AsSeCl₉ (#46); ML-r2SCAN+rVV10; m_e*: 2.66 m0
K₂Bi(CO₃)(VO₄) (#11); ML-DFT-r2SCAN; m_e*: 4.3 m0
Cs₃PaTe₈ (#121); ML-r2SCAN+rVV10; m_e*: 11.2 m0
Rb6GaSb3 (Pm); ML-r2SCAN+rVV10; m_e*: 0.28 m0
C3H2KN5O5 (P21/c); ML-r2SCAN+rVV10; m_e*: 14.1 m0
Li₂CaSn₂S₄ (#12); ML-r2SCAN+rVV10; m_e*: 0.37 m0
Ba6Sr12Lu3Ta3O46 (Fm-3m); ML-DFT-r2SCAN; m_e*: 1.29 m0
CsCaAsS₄ (#216); ML-r2SCAN+rVV10; m_e*: 0.68 m0
La₆N₃S₄Cl (#62); ML-DFT-r2SCAN; m_e*: 1.38 m0
Mg6NiMnO8 (P4/mmm); ML-r2SCAN+U; m_e*: 4.4 m0
LuNbO₄ (#88); ML-DFT-r2SCAN; m_e*: 3.2 m0
Rb4CuSb2Cl12 (Pm); ML-r2SCAN+rVV10; m_e*: 4.6 m0
Rb₅VIn₄TeI₁₀ (#12); ML-r2SCAN+rVV10; m_e*: 3.3 m0
CaSn₃S₄ (#6); ML-DFT-r2SCAN; m_e*: 0.264 m0
NiW2O6 (P3); ML-r2SCAN+U; m_e*: 2.26 m0
Sr₄SiP₄ (#218); ML-r2SCAN+rVV10; m_e*: 1.15 m0
LuSc(BO₃)₂ (#148); ML-DFT-r2SCAN; m_e*: 2.04 m0
Li₆Al₂S₇ (#2); ML-r2SCAN+U; m_e*: 1.15 m0
LiPSe₃ (#224); ML-r2SCAN+rVV10; m_e*: 0.67 m0
SrBi₂Se₄ (#166); ML-r2SCAN+rVV10; m_e*: 0.227 m0
BiSbO3 (P-1); ML-r2SCAN+U; m_e*: 0.75 m0
LiMg₂(OH)₂Cl₃ (#1); ML-r2SCAN+rVV10, without spin-orbit coupling, over all directions; m_e*: 0.44 m0
CuMgAs₂O₇ (#14); ML-DFT-r2SCAN; m_e*: 22.4 m0
Cd(VO)₂(PO₄)₂ (#43); ML-r2SCAN+U; m_e*: 3.1 m0
KBa2MnSn4P5 (P212121); ML-DFT-r2SCAN; m_e*: 0.80 m0
Ba₂Re₆Te₁₁ (#167); ML-DFT-r2SCAN; m_e*: 2.39 m0
Cu₃TaTeS₃ (#160); ML-HSE06 with spin-orbit coupling where it matters, over all directions; m_e*: 1.03 m0
K2ZnGeS4 (I-42m); ML-r2SCAN+rVV10; m_e*: 0.52 m0
BaLa₂S₄ (#62); ML-r2SCAN+rVV10; m_e*: 0.64 m0
Ca₂InCl₅ (#63); ML-r2SCAN+rVV10; m_e*: 1.10 m0
NaNiZnF₅ (#65); ML-r2SCAN+U; m_e*: 1.10 m0
Sn₃O₄ (#12); ML-DFT-HSE06; m_e*: 0.45 m0